Learned estimates of DFT results for possibly hypothetical materials.

With ML-r2SCAN+U, we obtain for Mn2As2O7 (No. 38) (remark: without LO-TO splitting) a top zone-centre optical mode of 923 cm-1.